CsTaAs2O8 in P-3m1, #164 | ML-HSE | estimated band gap: 4.77 eV
Au3Ag3P2S8 in P1, #1, gold self-interstitial | an ML model of the study of a defect (r2SCAN, against HSE06's band edges) (remark: further charges may be stable) | defect's formation energy in mid-gap, under the growth that favours it: 1.21 eV